Surrogate-model predictions

We ran ML-predicted r2SCAN+rVV10 on P4/mmm titanium aluminide (001) with a Pm-3m TiRu(100) overlayer and found that its work of separation is 5.22 J m⁻².

When I-42d silica(100) with a R-3 zinc metatitanate (10-14) overlayer is calculated with ML-predicted r2SCAN+rVV10, the work of separation is 2.78 J m⁻².

When P4/mmm Sr2Nb5O9(001) with a Pnma cobalt monoboride (110) overlayer is calculated with ML-predicted r2SCAN+rVV10, the work of separation is 1.95 J m⁻².

We ran ML-predicted r2SCAN+rVV10 on I4/mmm NbPd3(001) with a Fm-3m thorium monoselenide (100) overlayer and found that its work of separation is 2.39 J m⁻².